Estimates only: a machine-learned model predicted what each named method would give, and no value below is a calculation or measurement. Some random noise has been added.

Applied to TiN(001) on tungsten carbide-structured TaN(10-10) with carbon at a dose of 7.1e14 cm^-2 where the two meet (remark: not checked against measurements), estimated r²SCAN gives the relaxed work of separation as about 0.59 J/m2.
Applied to the Zr(0001)/AlF<sub>3</sub>(11-20) boundary decorated with manganese at an areal density of 5.8 nm^-2 (remark: this method failed a lab check: a work of adhesion's change between two substrates), estimated r2SCAN+rVV10 gives the relaxed separation work as 0.89 J/m2.
For Cr(110)/Ta<sub>2</sub>C(01-11) with 9.2e14 atoms/cm² of sulfur between film and substrate (remark: not checked against measurements), the relaxed work of separation expected from estimated r²SCAN is 1.65 J/m2.
If estimated r2SCAN+rVV10 is used for an overlayer of Ta(110) on tetragonal zirconia-structured ZrO<sub>2</sub>(101) with 7.3 atoms/nm² of zirconium at the buried interface (remark: this method failed a lab check: a work of adhesion's change between two substrates), the resulting relaxed work of adhesion is 2.4 J/m2.
Estimated work of separation for TiN(001) on RuSi(110) with boron at a dose of 3.7e14 cm^-2 trapped beneath the film (remark: not checked against measurements) (estimated r²SCAN): 1.87 J/m2.
Entry for the Cu(001)/RuB<sub>2</sub>(110) stack with chlorine at 2/3 monolayer coverage between the layers (remark: this method has passed no lab check, and failed one on pairs that react): estimated r2SCAN+rVV10 relaxed work of separation = 0.9 J/m2.
Modelling Cr(110) deposited over aluminum at a coverage of 1/4 ML on TaN-terminated ε-TaN-structured TaN(11-21) (remark: not checked against measurements) with estimated r²SCAN, one finds that the relaxed work of adhesion is 3.48 J/m2.
Question: For Mo(110) on ε-TaN-structured TaN(11-20) with 10.2 atoms/nm² of oxygen between them (remark: this method has passed no lab check, and failed one on pairs that react), what is the work of separation after relaxation in estimated r2SCAN+rVV10? Answer: 0.7 J/m2.
